Machine-learning estimates, not calculations

Q: What does estimated HSE06 give for a vacancy on the Hf sublattice next to interstitial Co in HfO2 (Pca21) (remark: shallow levels aren't counted)?
A: The thermodynamic +2/+1 level above the valence band is 1.06 eV.